Surrogate-model predictions

Sr$_2$Ru$_3$O$_{10}$ (10$\bar{1}$) (C2/m) on NbIr (110) (P4/mmm) by ML-predicted r²SCAN+rVV10 => work of separation 4.7 J/m2
Ti$_3$Ge (110) (I$\bar{4}$) on Th (100) (Fm$\bar{3}$m) by ML-predicted r²SCAN+rVV10 => work of separation 2.7 J/m2
Hf$_3$Ge$_2$ (110) (P4/mbm) on Co (10$\bar{1}$0) (P6$_3$/mmc) by ML-predicted r²SCAN+rVV10 => work of separation 4.1 J/m2
Sb$_2$Te$_2$Se (0001) (R$\bar{3}$m) on Y$_6$WO$_{12}$ (10$\bar{1}$1) (R$\bar{3}$) by ML-predicted r²SCAN+rVV10 => work of separation 0.4 J/m2
FeSn (0001) (P6/mmm) on Be (0001) (P6$_3$/mmc) by ML-predicted r²SCAN+rVV10 => work of separation 3.5 J/m2
CdS (100) (F$\bar{4}$3m) on Ba$_2$BiSbO$_6$ (01$\bar{1}$2) (R$\bar{3}$) by ML-predicted r²SCAN+rVV10 => work of separation 1 J/m2
CuS$_2$ (110) (Pa$\bar{3}$) on ZrTe$_3$ (001) (P2$_1$/m) by ML-predicted r²SCAN+rVV10 => work of separation 0.3 J/m2
InSb (110) (F$\bar{4}$3m) on RbDyO$_2$ (10$\bar{1}$1) (R$\bar{3}$m) by ML-predicted r²SCAN+rVV10 => work of separation 0.8 J/m2
P21/m TiS3(001) on I4/mcm BaTe2(112) by ML-predicted r²SCAN+rVV10 => work of separation 0.4 J/m2
WP$_2$ (010) (Cmc2$_1$) on W$_5$Si$_3$ (100) (I4/mcm) by ML-predicted r²SCAN+rVV10 => work of separation 2.3 J/m2
CuAu (101) in contact with Ta-terminated Ta$_2$N (10$\bar{1}$1) by ML-predicted r²SCAN+rVV10 (remark: this method has passed no lab check, and failed one on pairs that react) => work of separation 3.8 J/m2
V$_2$O$_5$ (001) (P2$_1$/m) on Ba$_2$PbO$_4$ (112) (I4/mmm) by ML-predicted r²SCAN+rVV10 => work of separation 0.6 J/m2